Machine-learning estimates, not calculations

Formula & Symmetry & Case & Method & Remark & Result \\
\hline
fluorite CaF2 & - & nearest-neighbour configuration of Li substituting for Ca and interstitial Li & ML-predicted HSE06 & - & binding energy (positive if they attract) (Li_Ca(0) + Li_i(+1) → Li_Ca–Li_i(+1)) 0.63 eV \\
WS2 & - & Se on interstitial sites carrying total charge 0, bulk 2H & ML-r2SCAN & - & hopping barrier for long-range diffusion 0.97 eV \\
α-quartz SiO2 & P3221 & one F atom in an interstitial position directly beside I occupying one O site & ML-estimated HSE06 & - & binding energy of the +2 complex 1.94 eV \\
zinc-blende GaAs & - & first-neighbour pair formed by P occupying one Ga site and substitutional F on the As site & surrogate HSE06 & - & binding energy in the neutral charge state 1.92 eV \\
rutile SnO2 & P42/mnm & B replacing a Sn atom next to a Mg atom occupying a Sn site & surrogate HSE06 & - & charge-conserving binding energy for B_Sn(0) + Mg_Sn(0) → B_Sn–Mg_Sn(0) 1.43 eV \\
α-SnO & - & Ge occupying one Sn site in the first coordination shell of a single O vacancy & ML-HSE06 & - & binding energy (positive if they attract) (Ge_Sn(0) + v_O(0) → Ge_Sn–v_O(0)) 0.13 eV \\
diamond cubic Si & - & nearest-neighbor pair of a gold atom occupying a silicon site and aluminum replacing a silicon atom & surrogate HSE06 & shallow levels aren't counted & transition level for 0/-1 relative to the VBM 0.61 eV \\
wurtzite AlN & - & complex of Ga replacing a N atom and W on the Al site & ML-estimated HSE06 & - & binding energy (attraction positive) for Ga_N(+2) + W_Al(+3) → Ga_N–W_Al(+5) -1.26 eV \\
diamond-cubic Ge & - & Bi on Ge's site next to interstitial Na & estimated HSE06 & shallow levels aren't counted & transition level above valence band (+2/0) 0.58 eV \\
beta-Ga2O3 & - & Mg_Ga-Re_Ga complex & surrogate HSE06 & - & binding energy (positive if they attract) (Fermi level at mid-gap) 0.87 eV \\
2H-MoS2 & P63/mmc & Cu_Mo-N_S pair & estimated HSE06 & - & binding energy in the neutral charge state 0.34 eV \\
rhombohedral LaAlO3 & R-3c & Li on La's site next to Sr on La's site & ML-HSE06 & - & binding energy associated with Li_La(+1) + Sr_La(+1) → Li_La–Sr_La(+2) 0.7 eV \\